{"formula": "Ti6ON", "sg": "R32", "case": "N and O on each other's sites, charge: 0", "xc": "ML-r2SCAN", "site-exchange energy for two neighboring atoms [eV]": -0.08}
{"formula": "amorphous In61B29P10 oxide", "xc": "ML-r2SCAN", "remark": "a learned potential made the glass", "static k value": 11.5}
{"formula": "monoclinic C4H16Cl4I2O2Ac", "sg": "P21/c, No. 14", "xc": "ML-r²SCAN+rVV10", "m_h* [m_e]": 5.7}
{"formula": "TeCo2", "sg": "P63/mmc", "case": "Co and Te on each other's sites, charge: 0", "xc": "ML-r2SCAN", "site-exchange energy for two neighboring atoms [eV]": 2.91}
{"formula": "tetragonal FeCo2Pd2", "sg": "P4/mmm, No. 123", "case": "(001) face", "xc": "ML-RPBE", "RPBE ΔE_ads(*O) [eV]": 1.25}
{"formula": "a-Hf0.7Ca0.22Al0.08O1.059N0.454", "xc": "ML-r²SCAN with HSE06's shift", "remark": "a learned potential made the glass; this method failed a lab check", "predicted Tauc optical gap [eV]": 3.75}
{"formula": "orthorhombic Ni5AuAl6", "sg": "Cmmm, No. 65", "case": "(110) face", "xc": "ML-r2SCAN", "electron work function [eV]": 4.67}
{"formula": "Re(0001) on YAlO3(100) (orthorhombic perovskite structure)", "xc": "ML-r²SCAN+rVV10", "remark": "this method failed a lab check", "work of separation [J/m^2]": 1.56}
{"formula": "tetragonal yttrium oxytelluride", "sg": "I4/mmm, No. 139", "case": "H in an interstitial position (H_i)", "xc": "an ML model of the study of a defect (r²SCAN+rVV10, against HSE06's band edges)", "remark": "further charges may be stable", "defect formation energy at mid-gap under the most favorable growth conditions [eV]": 1.39}
{"formula": "tetragonal Co6GaGe", "sg": "P4/mmm, No. 123", "xc": "ML-r²SCAN, quasi-harmonic to first order", "direction-averaged linear expansion coefficient α_L(300 K) computed with the r2SCAN functional [ppm/K]": 11.7}
{"formula": "SrIn2P2 (0001) [P63/mmc] covered by HfIr3 (111) [Pm-3m]", "xc": "ML-r²SCAN+rVV10 with HSE06 band edges", "remark": "this method failed a lab check", "φ_Bn [eV]": 0.93}
{"formula": "In0.75Ga0.25As0.75Sb0.25/In0.1875Al0.6875Ga0.125As0.125Sb0.875 on InAs(001)", "xc": "ML-HSE06 + SOC", "remark": "this method failed a lab check", "valence band lineup (In0.75Ga0.25As0.75Sb0.25 measured from In0.1875Al0.6875Ga0.125As0.125Sb0.875) [eV]": -0.08}
{"formula": "(Ba,Zr)O_x-inserted amorphous SiO2/HfO2 (inserted cations: 50% Ba, 50% Zr)", "xc": "ML-r2SCAN", "remark": "a learned potential made the glass; this method failed a lab check; the HfO2 is largely crystalline", "Vth change [V]": -0.860}
{"formula": "monoclinic CdTcF4", "sg": "P21/c, No. 14", "xc": "ML-r²SCAN+rVV10", "remark": "without LO-TO splitting", "highest optical phonon frequency at Γ [1/cm]": 548}
{"formula": "monoclinic AgAuSn2", "sg": "P21/m, No. 11", "xc": "ML-r2SCAN", "ω_p [eV]": 6.36}
{"formula": "Mg3PN", "sg": "Pm-3m", "xc": "ML-r²SCAN and HSE06", "electronic contribution to the dielectric constant": 7.62}